ML-DFT-r2SCAN gives manganese antimony telluride (MnSb2Te4) (space group C2/m) a m_h* of 0.6 m0.

ML-HSE06 + SOC gives the Ga0.5In0.5Sb/Al0.5625In0.4375Sb heterojunction, (110) orientation, at the in-plane lattice constant of AlAs0.5625Sb0.4375 (remark: this method failed a lab check) an E_v(In0.5Ga0.5Sb) - E_v(In0.4375Al0.5625Sb) of 0.3 eV.